Surrogate-model predictions

Crystal & Symmetry & Case & Method & Remark & Result \\
\hline
α-quartz SiO2 & P3221 & Al on Si's site next to Re on Si's site & estimated HSE06 & shallow levels aren't counted & location of ε(+2/+1) above the valence band edge 1.28 eV \\
monoclinic HfO2 & P21/c & substitutional Re on the Hf site adjacent to the V_Hf defect & ML-estimated HSE06 & shallow levels aren't counted & location of ε(+2/-1) above the valence band edge 1.24 eV \\